Surrogate-model predictions for materials that may not exist (not first-principles results):

According to ML-HSE06 with spin-orbit coupling where it matters, averaged at 300 K, over all directions, monoclinic C<sub>10</sub>H<sub>12</sub>Br<sub>4</sub>O [P2<sub>1</sub>] has a HSE06 mean hole effective mass m<sub>h</sub>* of 7 m_e.
According to ML-r2SCAN+rVV10, BiAgBaS3 [#11] has a hole effective mass of 1.5 m_e.
At the ML-r²SCAN level, KBC3F5 [P21/c] shows a hole effective mass of 11 m_e.
At the ML-r²SCAN level, MgMnF4 [Fddd] shows a hole effective mass of 13 m_e.